Estimated by a model fitted to DFT

When Pb(001) in contact with MoSi2(101) is calculated with ML-predicted r2SCAN+rVV10 (remark: this method has passed no lab check, and failed one on pairs that react), the work of separation is 1.43 J/m². When P6_3/mmc Ru(10-11)/I4/mcm Mo2B(001) is calculated with ML-predicted r2SCAN+rVV10, the work of separation is 6.14 J/m². When Pm-3m Ti3AlN(100)/P4/mmm BaNb7O9(001) is calculated with ML-predicted r2SCAN+rVV10, the work of separation is 2.99 J/m². When I4/mcm TiSb2(101)/I4/mmm Cs2HgO2(001) is calculated with ML-predicted r2SCAN+rVV10 (remark: this method failed a lab check: work of separation), the work of separation is 0.34 J/m². We ran ML-predicted r2SCAN+rVV10 on P6_3/mmc NiSb(0001)/P6/mmm YSi2(10-10) and found that its work of separation is 3.05 J/m². When P4/nmm TaMoN(001)/Cc Cu2SiSe3(010) is calculated with ML-predicted r2SCAN+rVV10 (remark: this method failed a lab check: work of separation), the work of separation is 1.12 J/m². We ran ML-predicted r2SCAN+rVV10 on Pnma Ni2Ge(001)/Pnma SrCaSn(100) (remark: this method failed a lab check: work of separation) and found that its work of separation is 1.89 J/m². We ran ML-predicted r2SCAN+rVV10 on P-3m1 PtSe2(0001) on P-3m1 Ni2In3(0001) and found that its work of separation is 0.76 J/m². We ran ML-predicted r2SCAN+rVV10 on Fm-3m Pt(100)/Fm-3m DyH2(111) and found that its work of separation is 3.96 J/m². We ran ML-predicted r2SCAN+rVV10 on P2_1/m TaS3(10-1)/P6_3/mmc Zn(0001) and found that its work of separation is 0.38 J/m². When Fm-3m CdO(100)/P4_2/mnm MgF2(101) is calculated with ML-predicted r2SCAN+rVV10, the work of separation is 0.48 J/m². We ran ML-predicted r2SCAN+rVV10 on Fm-3m Al(110) on R-3m KSmS2(10-14) (remark: this method failed a lab check: work of separation) and found that its work of separation is 0.82 J/m². We ran ML-predicted r2SCAN+rVV10 on Pm-3m Pd3Sn(100) on P-3m1 Ag2F(10-10) and found that its work of separation is 1.78 J/m². When I-4 ZnGa2Se4(100)/Pnma YFeO3(001) is calculated with ML-predicted r2SCAN+rVV10, the work of separation is 0.48 J/m². When P4/mbm Hf3Si2(100) on Fm-3m Ir(110) is calculated with ML-predicted r2SCAN+rVV10, the work of separation is 5.93 J/m². We ran ML-predicted r2SCAN+rVV10 on Ima2 Ba2In2O5(100)/Pnma GeS(100) and found that its work of separation is 1.09 J/m². When P6_3/mmc C(0001)/Pc Ag2ZnSiO4(010) is calculated with ML-predicted r2SCAN+rVV10 (remark: this method failed a lab check: work of separation), the work of separation is 0.44 J/m². We ran ML-predicted r2SCAN+rVV10 on I4/mmm MoSi2(001)/P6/mmm YB2(10-11) and found that its work of separation is 2.73 J/m². We ran ML-predicted r2SCAN+rVV10 on C2/m CuAl(001)/P4/nmm BiOF(001) (remark: this method failed a lab check: work of separation) and found that its work of separation is 1.5 J/m². We ran ML-predicted r2SCAN+rVV10 on Pm-3m Ni3Ge(110)/P3_112 V6C5(0001) and found that its work of separation is 4.99 J/m². When Fm-3m TaN(100)/P4_2/mnm NiF2(100) is calculated with ML-predicted r2SCAN+rVV10 (remark: this method failed a lab check: work of separation), the work of separation is 1.4 J/m². When Pm-3m NbIr3(111)/Pm-3m TmTl(111) is calculated with ML-predicted r2SCAN+rVV10, the work of separation is 3.51 J/m². We ran ML-predicted r2SCAN+rVV10 on Fm-3m InTe(111)/Pnma TiB(101) and found that its work of separation is 2.74 J/m². When F-43m GaSb(110)/P2/c InNbO4(110) is calculated with ML-predicted r2SCAN+rVV10, the work of separation is 0.78 J/m². When Pm-3m LuMg(111)/Im-3m Mo(111) is calculated with ML-predicted r2SCAN+rVV10, the work of separation is 3.57 J/m². We ran ML-predicted r2SCAN+rVV10 on P-62m Pt2Ge(10-10)/C2/c ZnSiO3(110) (remark: this method failed a lab check: work of separation) and found that its work of separation is 1.23 J/m². We ran ML-predicted r2SCAN+rVV10 on Fm-3m Ac(111) on Fm-3m Co2FeAl(110) and found that its work of separation is 2.75 J/m². We ran ML-predicted r2SCAN+rVV10 on P6_3/mmc Re(0001)/Fm-3m Li2Te(110) (remark: this method failed a lab check: work of separation) and found that its work of separation is 1.25 J/m². When Rh(111) in contact with Y2O3(110) is calculated with ML-predicted r2SCAN+rVV10 (remark: this method failed a lab check: a work of adhesion's change between two substrates), the work of separation is 2.03 J/m². When Fm-3m Pt(111)/F-43m ZrCoBi(110) is calculated with ML-predicted r2SCAN+rVV10 (remark: this method failed a lab check: work of separation), the work of separation is 3.66 J/m². When P-3m1 SrMg2Sb2(0001) on P-3m1 SnS2(0001) is calculated with ML-predicted r2SCAN+rVV10, the work of separation is 0.44 J/m². We ran ML-predicted r2SCAN+rVV10 on P63/mmc Ru(10-11) on Fd-3m SrPd2(110) and found that its work of separation is 3.12 J/m².